Estimated by a model fitted to DFT

Q: What does ML-r2SCAN+rVV10 give for rhombohedral CrI3(0001) with an orthorhombic SrZnO2(001) overlayer?
A: The work of separation is 0.47 J/m^2.

Task: estimate the ML-r2SCAN+rVV10 result for P42/mnm RuO2(110) on Pm-3m MgAu(100).
Answer: work of separation 3.75 J/m^2

Q: What does ML-r2SCAN+rVV10 give for cubic ScF3(110) with a cubic LiTl(110) overlayer (remark: this method failed a lab check: work of separation)?
A: The work of separation is 0.79 J/m^2.

Q: What does ML-r2SCAN+rVV10 give for tetragonal Pb2ZrTiO6(100) [perovskite (110)] with a rhombohedral LiCoO2(10-14) overlayer?
A: The work of separation is 0.99 J/m^2.

Task: estimate the ML-r2SCAN+rVV10 result for cubic MgAu(111) with an orthorhombic Cu3Sn(100) overlayer.
Answer: work of separation 1.83 J/m^2

Task: estimate the ML-r2SCAN+rVV10 result for cubic Au(100) with a tetragonal NbRu(110) overlayer.
Answer: work of separation 3.63 J/m^2

Q: What does ML-r2SCAN+rVV10 give for cubic PdGa(100) with a cubic YAg(110) overlayer?
A: The work of separation is 2.6 J/m^2.

Q: What does ML-r2SCAN+rVV10 give for cubic ThTe(110) with a tetragonal ZrAl3(001) overlayer?
A: The work of separation is 1.83 J/m^2.